# Output of a DFT surrogate for possibly hypothetical materials (not calculations)

## MgCr2O4 (I41/amd)
ML-r²SCAN+U and HSE06 results
static dielectric constant: 9